These calculated values have been blurred a little, so none is exact.

For reference, the approximate r2SCAN ΔE (substituting for Si in bulk Si0.5Ge0.5, relative to the main interface site) for Br as an interstitial at the interface of Si0.5Ge0.5 on Si(110) (1.19×10¹⁴ per cm²) (remark: another sort of site lies lower; the alloy is an ordered stand-in) is about -0.12 eV.
Approximate r2SCAN energy of the highest saddle point for an impurity jump for N-vacancy-assisted migration of N-site As in WC-type TaN: 5.2 eV.
When the Bi2SiO5 (100) (Cmc21)/MoO3 (100) (Pnma) heterojunction is treated with approximate r²SCAN+rVV10 with HSE06 band edges, the conduction band offset (Bi2SiO5 relative to MoO3) is about 2.6 eV.
In the case of Ti-vacancy-assisted migration of Ti-site vanadium in hcp Ti (remark: The search reached its limit of time before it had tried every likely hop, so a lower path is likelier than usual), the diffusion activation energy from approximate r2SCAN is about 2.4 eV.
Note on a pair made of a La atom occupying a Zr lattice site and H at an interstitial site (La_{Zr}–H_{i}) in ordered Hf0.5Zr0.5O2 (No. 7, ordered alloy): binding energy E_b for neutral pair from neutral constituents (positive means attraction) with approximate HSE06 is about 4.64 eV.
